monoclinic Sr$_6$Ge$_2$SbN in No. 14; ML-r²SCAN+rVV10; effective mass of electrons 0.29 m_0